ML-MS2 gives orthorhombic Pb2OIF [No. 66] a formation energy of -1.45 eV atom⁻¹.

ML-r²SCAN+rVV10 gives amorphous Al69Hf24Si4Zr3 oxynitride with 33% N (remark: a learned potential made the glass) a mass density of 5.19 g cm⁻³.